crystal & functional & remark & material density [g/cm³] \\
\hline
amorphous Hf67Ba28B5 oxide & ML-r²SCAN+rVV10 & a learned potential made the glass & 7.66 \\
a-Si0.17Sb0.4Te0.43 & ML-r²SCAN+rVV10 & a learned potential made the glass & 5.33 \\
amorphous As19Ge20P20Te41 & ML-r²SCAN+rVV10 & a learned potential made the glass & 4.94 \\
non-crystalline Ga–In–O (24.4 at.% Ga, 15.6 at.% In and 60 at.% O) & ML-r²SCAN+rVV10 & a learned potential made the glass & 5.96 \\
amorphous Si76In24 oxide & ML-r²SCAN+rVV10 & a learned potential made the glass & 3.19 \\
non-crystalline Si–Al–P–O (22.4 at.% Si, 5.7 at.% Al, 5.3 at.% P and 66.6 at.% O) & ML-r²SCAN+rVV10 & a learned potential made the glass & 2.30 \\
non-crystalline InSiTe (atomic ratio In:Si:Te = 3:3:94) & ML-r²SCAN+rVV10 & a learned potential made the glass & 5.65 \\
non-crystalline SnAsSe (atomic ratio Sn:As:Se = 23:16:61) & ML-r²SCAN+rVV10 & a learned potential made the glass & 4.92 \\
amorphous Ge54Se20As26 & ML-r²SCAN+rVV10 & a learned potential made the glass & 4.99 \\
non-crystalline InGeSiS (atomic ratio In:Ge:Si:S = 47:4:6:43) & ML-r²SCAN+rVV10 & a learned potential made the glass & 4.97 \\
amorphous Si80N20 oxynitride with 45% N & ML-r²SCAN+rVV10 & a learned potential made the glass & 2.99 \\
non-crystalline Al–W–Hf–La–O (24.6 at.% Al, 4 at.% W, 4 at.% Hf, 4 at.% La and 63.2 at.% O) & ML-r²SCAN+rVV10 & a learned potential made the glass & 5.05 \\
non-crystalline Si–Ca–Al–O–N (31.9 at.% Si, 7.3 at.% Ca, 1.2 at.% Al, 33.4 at.% O and 26.3 at.% N) & ML-r²SCAN+rVV10 & a learned potential made the glass & 2.78 \\
amorphous Hf78La22 oxynitride with 43% N & ML-r²SCAN+rVV10 & a learned potential made the glass & 8.99 \\
non-crystalline Zn–Sn–Nb–Si–O (29.4 at.% Zn, 6.8 at.% Sn, 3.4 at.% Nb, 3 at.% Si and 57.4 at.% O) & ML-r²SCAN+rVV10 & a learned potential made the glass & 5.55 \\
non-crystalline AsSbTeSe (atomic ratio As:Sb:Te:Se = 6:55:13:26) & ML-r²SCAN+rVV10 & a learned potential made the glass & 5.73 \\
a-FeLaNb (atomic ratio Fe:La:Nb = 67:26:7) & ML-r2SCAN & a learned potential made the glass & 7.04 \\
non-crystalline Al–Si–O–N (29.2 at.% Al, 9.7 at.% Si, 56.8 at.% O and 4.3 at.% N) & ML-r²SCAN+rVV10 & a learned potential made the glass & 2.98 \\
non-crystalline In–Ge–Zn–O (30.4 at.% In, 4.8 at.% Ge, 4.8 at.% Zn and 60 at.% O) & ML-r²SCAN+rVV10 & a learned potential made the glass & 6.51 \\
non-crystalline ZrInSbTe (atomic ratio Zr:In:Sb:Te = 60:21:13:6) & ML-r²SCAN+rVV10 & a learned potential made the glass & 6.88 \\
non-crystalline Ti–Al–W–Zr–O (11.8 at.% Ti, 9.2 at.% Al, 5.9 at.% W, 5.9 at.% Zr and 67.1 at.% O) & ML-r²SCAN+rVV10 & a learned potential made the glass & 4.70 \\
amorphous Pb45Ba42B13 oxide & ML-r²SCAN+rVV10 & a learned potential made the glass & 6.58 \\
non-crystalline Nb–Zr–Sn–O–N (15.2 at.% Nb, 11.2 at.% Zr, 7.5 at.% Sn, 47.6 at.% O and 18.5 at.% N) & ML-r²SCAN+rVV10 & a learned potential made the glass & 5.61 \\
a-CoFeB (atomic ratio Co:Fe:B = 87:6:7) & ML-r2SCAN & a learned potential made the glass & 8.65 \\